Learned estimates of DFT results (not simulated directly).

[ML-r2SCAN+rVV10 with HSE06 band edges] MgGeAs2(100) on top of BaSrTi2O6(110) [perovskite (100)]: conduction offset (film less substrate) = 1.0 eV